# Output of a DFT surrogate

| Compound | Method | Metal–substrate distance [Å] |
|---|---|---|
| film of Mg (0001) on fluorite-type PbF₂ (111) | ML-r2SCAN+rVV10 | 1.84 |
| film of Cu₃Au (111) on cuprite-type Cu₂O (111) | ML-r2SCAN+rVV10 | 1.81 |
| film of K (110) on Si-ended FeSi-type CoSi (111) | ML-r2SCAN+rVV10 | 1.76 |
| film of Pb (111) on tungsten carbide-type MoC (101̄1) | ML-r2SCAN+rVV10 | 2.45 |